ML-DFT (r2SCAN) gives a dilute P solute in Ag a heat of solution from its element of 0.77 eV.

ML-DFT (r2SCAN) gives CaPt₃O₆ (space group C2/m, no. 12) a shear modulus of 46.6 GPa.

ML-DFT (r2SCAN) gives Li6Tl2Bi (space group P-62m) a formation energy of -0.35 eV per atom.

ML-DFT (r2SCAN) gives Ni and Si on each other's sites in TiNi₂Si₂ (space group I4/mmm, no. 139) (charge: 0) an energy to exchange two nearby atoms of 1.92 eV.

ML-r2SCAN with HSE06 band edges predicts that K on Se's site in K2Pu2UFe2Se10 (space group Cc) (remark: further charges may be stable) has a transition level above valence band (0/-1) of 1.26 eV.

ML-r2SCAN+rVV10 predicts that a tetragonal PbClF(001)/tetragonal PbTiO₃(100) stack (remark: this method failed a lab check) has a work of separation of 0.56 J/m².

ML-r2SCAN+U gives ScCrCu₆PbO₁₀ (space group Pmmm, no. 47) (remark: without LO-TO splitting) a highest zone-center phonon of 677 cm⁻¹.

ML-DFT (r2SCAN) gives Sm4Te3O12 (space group Cccm) an electron effective mass of 1.51 electron masses.